Calculated results with some random noise added

1. 4H-SiC, F_i defect and O at a site normally held by C side by side: approximate HSE06 binding energy in the neutral charge state 5.21 eV